At the ML-PBE0 level, O vacancy in GeO2 [P3221] (remark: further charges may be stable) shows an acceptor ionization energy (0/1-) of 6.0 eV.
At the ML-r2SCAN with HSE06 band edges level, a Fe substitutional on Ni in Ca$_{4}$NiO$_{5}$ [C2/m, no. 12] (remark: further charges may be stable) shows an acceptor ionization energy (0/1-) of 4.2 eV.
According to ML-r2SCAN with HSE06 band edges, a Ti-on-Zr antisite in PZT 50/50 (Pb$_{2}$ZrTiO$_{6}$) [P4mm, no. 99] (remark: further charges may be stable) has an acceptor ionization energy (0/1-) of 3.2 eV.
According to ML-hybrid DFT (HSE06), a Li substitutional on Zn in ZnCdTe$_{2}$ [P3m1, no. 156] (remark: further charges may be stable) has an acceptor ionization energy (0/1-) of 0.1 eV.